# Surrogate-model predictions (not simulated directly)

AlAs(100) [F-43m] covered by ThOSe(001) [P4/nmm], fit 2 was studied in ML-r²SCAN+rVV10 with HSE06 band edges, where its valence band offset Ev(film) − Ev(substrate) equals -1.05 eV.
Within ML-HSE, a (01-12)-oriented rhombohedral Sb2W2O11 surface (R-3m, #166) (from the bulk band edges) is found to have a VBM depth below vacuum of 10.55 eV.
A neutral Ag vacancy in AgTbTe (Pnma) (Ag-rich) was studied in ML-r²SCAN, where its energy of formation equals -0.03 eV.
monoclinic BaTeO3 (Cc, #9) was studied in ML-r²SCAN, where its r2SCAN electronic dielectric constant equals 3.64.
Within ML-r²SCAN, hexagonal MgTi4C2In (P-6m2, #187) is found to have a plasma energy ħω_p of 3.31 eV.
rhombohedral La3InS6 (R-3, #148) was studied in ML-HSE, where its predicted band gap equals 3.06 eV.
Within an ML model of a dielectric-dependent hybrid + spin-orbit coupling, β-Al0.5In0.25Ga1.25O3/β-AlGaO3 on β-AlGaO3(−201) (remark: this method failed a lab check) is found to have a valence band offset Ev(first layer) − Ev(second layer) of 0.43 eV.
CsK2MoO4 (I-42m) was studied in ML-HSE, where its predicted band gap equals 1.53 eV.
A substitutional nickel impurity at the magnesium site (Ni_Mg) in orthorhombic MgGeO3 (Cmcm, #63) was studied in ML-r²SCAN with HSE06 band edges (remark: further charges may be stable), where its (0/+) charge transition level above the VBM equals 1.36 eV.
Within ML-r²SCAN, a (111)-oriented monoclinic YWSbO6 surface (P2/c, #13) is found to have a VBM depth below vacuum of 6.74 eV.
Within ML-r²SCAN+U and HSE06, monoclinic SrRu2(P2O7)2 (C2/c, #15) is found to have a low-frequency dielectric constant of 7.8.
Within ML-HSE, a substitutional nitrogen impurity at the oxygen site (N_O) in triclinic Ac2CuOsO8 (P-1, #2) (remark: further charges may be stable) is found to have a (-/0) charge transition level above the VBM of 1.25 eV.